Surrogate-model predictions

Formula, Space group, Case, Theory, Remark, Result
α-quartz silicon(IV) oxide, -, "V(O)-mediated I(O) diffusion, charge state +1", ML-DFT (r2SCAN), -, migration barrier 4.71 eV
hexagonal boron nitride, -, Ca-O pair (Ca(B)–O(N)), ML-hybrid DFT (HSE06), shallow levels aren't counted, (0/-) defect level above the top of the valence band 5.29 eV
c-boron monoarsenide, -, C-N pair (C(As)–N(As)), surrogate hybrid DFT (HSE06), -, complex binding energy for (C(As)-N(As))⁻ formed from C(As)⁻ + N(As)⁰ (positive = bound) 0.01 eV
hexagonal lanthanum sesquioxide, "P-3m1, trigonal", Al-Be pair (Al(La)–Be(La)), ML-predicted hybrid DFT (HSE06), shallow levels aren't counted, (2+/+) defect level above the top of the valence band 0.69 eV